In0.5Ga0.5As/AlAs heterojunction, pseudomorphic on GaAs(001)
functional: ML-HSE06+SOC
remark: this method failed a lab check
conduction band discontinuity ΔEc (positive if higher in AlAs): 0.47 eV